Predictions of a model fitted to DFT for materials that may not exist:

When IrCaAgF6 [Pmm2] is calculated with ML-r2SCAN, the conduction-band effective mass is 0.80 mₑ. We ran ML-r2SCAN+rVV10 on the (0001) surface of Ba4LaN3 [R-3m] and found that its surface energy σ is 0.33 J/m^2. When Nd3TlTe2 [I-4] is calculated with ML-r2SCAN, the G is 29.8 GPa. When ScPd3 deposited on AlSb(001) is calculated with ML-r2SCAN, the interface energy E_int is 0.16 J/m^2. We ran ML-r2SCAN on MgGa5Mo12W6B24 [Pmm2] and found that its G is 181 GPa. We ran ML-r2SCAN on MoLa3O6 [C2/m] and found that its conduction-band effective mass is 1.40 mₑ. We ran ML-r2SCAN on the BiRe/a-HfO2 interface (remark: a learned potential made the glass; this method failed a lab check) and found that its effective work function (EWF) is 4.26 eV. We ran ML-r2SCAN on Ni4In15Lu5Ca3Ba12 [R3m] and found that its G is 17.3 GPa. When Ca3Ti on amorphous ZrO2 is calculated with ML-r2SCAN (remark: a learned potential made the glass), the work of adhesion W_ad for rigid separation is 3.68 J/m^2. We ran ML-r2SCAN on the (010) surface of indium oxide (In2O3) [Fdd2] (from the bulk band edges) and found that its ionisation energy is 7.08 eV. When the CoSr/a-HfO2 interface is calculated with ML-r2SCAN (remark: a learned potential made the glass; this method failed a lab check), the effective work function (EWF) is 3.26 eV. We ran ML-r2SCAN+rVV10 on the (001) surface of PbCs2Ge [I-4c2] and found that its surface energy σ is 0.26 J/m^2. When Ag3Y3LaCa4LiSe12 [P1] is calculated with ML-HSE06, the predicted electronic band gap is 2.34 eV. We ran an ML model of a dielectric-dependent hybrid+SOC on Ba0.5Sr0.5TiO3/Sr0.5Pb0.5SnO3 on Ba0.5Sr0.5TiO3(001) (remark: this method failed a lab check) and found that its VBO (Ba0.5Sr0.5TiO3 − Sr0.5Pb0.5SnO3) is -0.24 eV. When Ba_i diffusion in GaAg3BaSe4 [I222] (path: the easiest) is calculated with ML-r2SCAN on a learned potential's paths, the migration energy is 0.68 eV. We ran ML-r2SCAN+rVV10 with HSE06 band edges on Fm-3m Co(111) on F-43m SiC(110) (remark: this method failed a lab check) and found that its Schottky barrier Φ_n is 0.62 eV. When TmRhO3 [Pnma] is calculated with ML-HSE06 (remark: 4f levels left out), the predicted electronic band gap is 2.74 eV. When Mo4O11 [R-3m] is calculated with ML-r2SCAN+rVV10, the E_form is -2.05 eV atom⁻¹. When Fe67Si9B24 amorphous alloy (at.%) is calculated with ML-r2SCAN (remark: a learned potential made the glass), the mass density ρ_m is 6.93 g/cm³. When Br on O's site in LiNbO3 [R3c] is calculated with ML-HSE06 (remark: further charges may be stable), the ε(0/+) − E_v is 4.32 eV. When Ti4Y3CaO12 [P1] is calculated with ML-r2SCAN+U, the conduction-band effective mass is 3.0 mₑ. We ran ML-r2SCAN+rVV10 on C2/m CuAl(11-2) on F-43m CdS(110) (remark: this method failed a lab check) and found that its ideal work of separation (W_sep) is 1.19 J/m^2. When the (112) surface of Ba4AgIn3 [P4/mmm] is calculated with ML-r2SCAN+rVV10, the surface energy σ is 0.60 J/m^2. When PbI2 monolayer contacted by Pd(111) is calculated with ML-r2SCAN+rVV10 with HSE06 band edges (remark: this method failed a lab check), the Schottky barrier Φ_n is 0.66 eV.